According to ML-hybrid DFT (HSE06), beryllium silicon nitride [Pna2$_{1}$] has an estimated band gap of 6.66 eV.